Estimates, from a fitted model

ML-estimated energy of formation [eV per atom]
strontium manganese nitride SrMn3N3: -0.63
cadmium calcium oxide Cd0.23Ca0.77O: -2.85
palladium bromide PdBr4: -0.26
FeBiMoCl2O5: -1.61
Nd-Ni-Pd compound NdNi4Pd: -0.36
CaErNbGeO7: -3.05
molybdenum chromium carbide Mo0.85Cr0.15C0.94: -0.20
Br4OH6: -0.69
Eu5Tc3: 0.03
Pr-Fe compound PrFe11: 0.00
CePt2: -1.05
rubidium lead sulfide Rb4PbS4: -1.08
gadolinium yttrium oxide GdYO3: -3.86
copper phosphide CuP: -0.13
Ba2Ti3N3F7: -3.09
Rb-Ni compound Rb3Ni11: 0.10
hafnium lead oxide HfPbO4: -2.37
cesium cadmium bromide Cs4CdBr6: -1.86
Li3La3B9IO19: -2.91
sodium barium bromide NaBa2Br5: -2.40
nickel stannate (NiSnO3): -1.67
Y(BO2)3: -3.08
nickel germanide Ni9Ge: -0.14
cerium zirconium oxide CeZr2O6: -3.73
cadmium silicide Cd2Si: 0.02
cesium manganese oxide Cs3MnO2: -1.40
iron(II) hydride (FeH2): 0.00
Ni0.0232Cu0.5568In0.12Sn0.3: -0.07
Li-Al compound Li2Al: -0.13
Al2.085Se2.82S0.18: -1.17
InRu: -0.06
zirconium tetraiodide (ZrI4): -1.01